Estimates for ideal, clean interfaces

We ran ML-predicted r2SCAN+rVV10 on Fm3̄m ZrN(100) covered by Pm3̄m SrHg(100) and found that its work of separation is 1.27 J/m².